Machine-learning estimates, not calculations

Task: estimate the surrogate r2SCAN+rVV10 result for Fm-3m Co(110) on C2/c LaNbO4(110) (remark: this method failed a lab check: work of separation).
Answer: interfacial work of separation 1.03 J m⁻²